Surrogate-model predictions

ML-estimated HSE06 predicts that substitutional Ag on the Si site and the H-on-Si substitution on neighbouring sites in SiGe, ordered as zinc blende (the real alloy is random) has a fixed-charge binding energy for Ag_Si(0) + H_Si(-2) → Ag_Si–H_Si(-2) of 0.86 eV.

ML-estimated HSE06 gives the Hf_B-V_B pair in BN (space group F-43m) (remark: shallow levels aren't counted) a +1/0 charge-state transition energy above the VBM of 1.01 eV.

ML-estimated HSE06 predicts that the +3 state of N(Si) diffusing via V(Si) in 3C-SiC has a long-range migration barrier of 7.2 eV.

ML-estimated HSE06 predicts that a nearest-neighbor pair of interstitial H and Cu in place of one Si atom in α-quartz SiO2 (remark: shallow levels aren't counted) has a transition level above valence band (0/-1) of 2.26 eV.

estimated r2SCAN predicts that Br migration by the interstitial mechanism in BeO (space group P63mc) (wurtzite, charge +1) has a diffusion barrier of 1.86 eV.

ML-estimated HSE06 predicts that Ta on Hf's site next to interstitial Be in ferroelectric orthorhombic HfO2 (remark: shallow levels aren't counted) has a transition level above valence band (+3/+1) of 4.07 eV.

ML-HSE06 predicts that Cu on Ce's site next to Mo on Ce's site in cubic CeO2 (remark: shallow levels aren't counted) has a E_C − ε(-1/-2) of 0.53 eV.

surrogate HSE06 predicts that Li in place of one Ga atom next to Ti on the Ga site in wurtzite GaN (space group P63mc) (remark: shallow levels aren't counted) has a 0/-1 thermodynamic level below the CBM of 2.49 eV.

ML-estimated HSE06 hybrid DFT predicts that vanadium (V, which isn't a vacancy) on Si's site next to interstitial Na in diamond cubic Si (space group Fd-3m) has a binding energy of the complex for (vanadium_Si-Na_i)¹⁺ from vanadium_Si⁰ + Na_i¹⁺ (positive = bound) of 0.27 eV.

ML-estimated HSE06 gives P substituting for O directly beside a single Ag atom replacing Al in rhombohedral LaAlO3 an energy gain upon Ag_Al(-2) + P_O(-1) → Ag_Al–P_O(-3) of -0.02 eV.

surrogate HSE06 predicts that a single Ti atom replacing Si directly beside one Ag atom in place of a host Si atom in β-Si3N4 (remark: shallow levels aren't counted) has a E(-3/-4) − E_VBM of 5.27 eV.

ML-predicted HSE06 gives a nearest-neighbor pair of Ti in place of one In atom and N in place of one O atom in bixbyite In2O3 (space group Ia-3) a stabilization energy of the pair in N_O(+4) + Ti_In(+1) → N_O–Ti_In(+5) of -1.03 eV.

ML-estimated HSE06 predicts that the Ba_Ga-K_Ga pair in crystalline InGaZnO4, with Ga and Zn ordered in rows has a binding energy (Fermi level at the valence band's top) of -1.5 eV.

estimated HSE06 predicts that a nearest-neighbor pair of substitutional tin on the titanium sublattice and lithium at a titanium site in anatase TiO2 has a complex binding energy with E_F at the host's own trapped hole's level of 0.18 eV.

ML-predicted HSE06 predicts that S on As's site next to Sc on Ga's site in zinc-blende GaAs has a binding energy (positive if they attract) (S_As(+1) + Sc_Ga(0) → S_As–Sc_Ga(+1)) of 0.28 eV.

ML-HSE06 gives Be at a Ga site paired with an extra, interstitial Cu atom in β-Ga2O3 a binding energy (positive if they attract) (Be_Ga(0) + Cu_i(+2) → Be_Ga–Cu_i(+2)) of 1 eV.